Source of all values: a machine-learned model estimating the named method's output, not calculations or measurements. Some random noise has been added.

The predicted relaxed work of separation for Al (111)/Hf-ended aluminium diboride-type HfB2 (0001) with 3.4e14 Cr atoms per square centimetre between film and substrate (remark: not checked against measurements), using surrogate r2SCAN, is 3.33 J m-2.
The binding energy of the complex (energy cost of separating the pair) for neutral defects for hydrogen in an interstitial position next to chlorine incorporated on the oxygen sublattice (H_i–Cl_O) in monoclinic ZrO2 (P2_1/c, no. 14), according to surrogate HSE06, is about 0.2 eV.
For vanadium on Si's site next to interstitial Co in zinc-blende SiGe (F-43m, an ordered alloy), the surrogate HSE06 binding energy (neutral defects, positive = bound) is 1.4 eV.
Density functional theory with surrogate HSE06 puts the pair dissociation energy (energy needed to split the neutral pair into isolated neutral defects) for a defect pair in single-layer MoS2 with the Y_Mo substitutional defect next to one Pt atom adsorbed on the sheet at 2.6 eV.
Our surrogate HSE06 estimate of the binding energy (neutral pair from neutral constituents, energy released on pairing) for nickel on a lattice site adjacent to fluorine on a lattice site in elemental silicon is 2.1 eV.
Within the surrogate HSE06 approximation, the binding energy of the added interstitial for the complex formed when an interstitial Al atom joins a single As4V defect in diamond cubic silicon (Fd-3m, no. 227) (remark: all defects neutral) takes the value 3.5 eV.
In surrogate HSE06, the complex binding energy (energy cost of separating the pair) for neutral defects associated with the Br-In pair (Br_Si–In_Si) in zinc blende Si0.5Ge0.5 (F-43m, no. 216, chemically ordered alloy) is 1.03 eV.
The binding energy of the complex (energy released on pairing) for neutral defects obtained with surrogate HSE06 for the complex formed by the Zn interstitial and Cl substituting for As (Zn$_\text{i}$–Cl$_\text{As}$) in zincblende GaAs is about 1.0 eV.
Q: What is the surrogate HSE06 binding energy (drop in energy from two distant neutral defects to one neutral pair) for single-layer WS2 containing the C_S substitutional defect and the Sb-on-S substitution as nearest neighbours? A: 1.5 eV.
In surrogate r2SCAN+rVV10, the work of separation associated with Pb (111) in contact with Ti-ended Mn5Si3-type Ti5Si3 (10-11) across an interface containing H impurities at 1.1e15 cm⁻² (remark: this method has passed no lab check, and failed one on pairs that react) is 0.9 J m-2.
The interfacial segregation energy for an extra F atom between lattice sites at the interface of SiGe (110) with an overlayer of CoSi (remark: an idealized interface), according to surrogate r2SCAN, is -1.18 eV.
At the surrogate r2SCAN+rVV10 level, the relaxed separation work for Cr (110) deposited over 1.1e15 C atoms per square centimetre on rock salt-type VC (110) (remark: this method has passed no lab check, and failed one on pairs that react) is about 3.4 J m-2.
For a system consisting of the As_Ge substitutional defect at the Ge (001) face beneath a layer of Ta5Si3 (remark: an idealized interface), the surrogate r2SCAN dopant segregation energy (best interface site relative to the semiconductor interior, negative if the interface is preferred) is -1.21 eV.
For single-layer MoS2 with Zn occupying one Mo site sitting right next to an extra Al atom on the monolayer, the pair binding energy (energy of the isolated neutral defects minus that of the neutral pair) expected from surrogate HSE06 is 3.05 eV.
The surrogate r2SCAN+rVV10 work of adhesion (energy per area to part the interface into relaxed surfaces, leaving the impurity where the energy is lower) for an interface holding H at a coverage of 0.33 ML between TiN (001) and SiO2 (0001) (quartz type) (remark: this method failed a lab check: a work of adhesion's change between two substrates) is 0.3 J m-2.
